# Approximate values from a learned model

With ML-r2SCAN meta-GGA, we obtain for Cd₃CuNa₂O₈(001) (Pmmm) a workfunction of 5.17 eV.

Calculations on Rb2CS3 (P21/c) with ML-r2SCAN meta-GGA yield an ε(0) of 5.91.

Calculations on the MgO₂H₂(0001) [P3̄m1]/CaMg₂As₂(0001) [P3̄m1] heterointerface with ML-r2SCAN+rVV10 with HSE06 band edges yield a valence-band offset (MgO₂H₂ minus CaMg₂As₂) of -4.40 eV.

Calculations on vacancy-mediated Ba self-diffusion in BaAu₂As₄ (Fddd) (path: the easiest) with ML-r2SCAN+rVV10 on a learned potential's paths yield an Em of 2.50 eV.